ML estimates for known or invented materials (not first-principles results)

* zinc gallium sulfide (1 0 2) surface (I-42d, No. 122): ML-r2SCAN+rVV10 surface energy γ 0.74 J m⁻²
* O₁₂SbTa₂Y₃ (0 1 1) surface (P-1, No. 2): an ML model of the study of adsorption in HSE06+D4 (starting from r2SCAN+rVV10's structures) ΔE_ads(CO) at the HSE06-D4 level -0.76 eV
* AlCo₁₄O₂₄Ti (P1, No. 1): ML-r2SCAN bulk modulus K 212 GPa
* Ba2Zn(InO3)2 (C2/m), O vacancy: ML-DD-RSH-CAM (remark: further charges may be stable) transition level ε(+1/0) measured from the VBM 3.48 eV
* C₁₆H₁₆BrNO₂ (P-1, No. 2): ML-r2SCAN+rVV10 effective hole mass 9.5 mₑ
* Ni2SiO4 (Fd-3m), (310) surface: ML-r2SCAN+rVV10 surface energy γ 2.17 J m⁻²
* TmIn₃(100) (Pm-3m)/SrHfO₃(001) (Pnma) contact, coincidence cell 4: ML-r2SCAN+rVV10 with HSE06 band edges (remark: this method failed a lab check; 4f levels left out) φBn 1.08 eV
* Er3Fe2Ni7 (R-3m), (20-25) surface: ML-r2SCAN work function 3.60 eV
* ordered Mg₀.₁₂₅Zn₀.₈₇₅Se (F-43m, No. 216), lithium on the zinc site (Li_Zn): ML-r2SCAN with HSE06 band edges (remark: further charges may be stable) transition level ε(0/−1) measured from the VBM 0.19 eV
* Ni₁₅O₃₂Si₈Zn (C2/m, No. 12): ML-r2SCAN+U predicted band-gap energy 3.66 eV
* Ba3Nb2V9ZnO30 (P-1), (011) surface: ML-r2SCAN valence band maximum below the vacuum level 5.19 eV
* ZnF₂(100) (P4₂/mnm)/Cu₂MgSiSe₄(110) (Pmn2₁) heterojunction: ML-r2SCAN+rVV10 with HSE06 band edges valence band offset Ev(ZnF₂) − Ev(Cu₂MgSiSe₄) -4.33 eV